Calculated results with some random noise added

Compound & Space group & System & Theory & Remark & Result \\
\hline
2H-WS2 & P63/mmc & O_S-V_W complex & approximate HSE06 & - & transition level above valence band (-1/-2) 1.3 eV \\
HfZrO4 & Pc & Sc on Hf's site next to W on Hf's site, an ordered alloy & approximate HSE06 & some electrons of Sc_Hf–W_Hf(-4) may be the host's own & E(-2/-4) − E_VBM 5.45 eV \\
monoclinic HfO2 & P21/c & Sn at a site normally held by Hf with Sn at a site normally held by Hf as its nearest neighbour & approximate HSE06 & - & transition level above valence band (0/-2) 4.56 eV \\
4H-SiC & - & nearest-neighbour configuration of the Si vacancy and the F-on-C substitution & approximate HSE06 & - & -1/-2 thermodynamic level (from VBM) 2.67 eV \\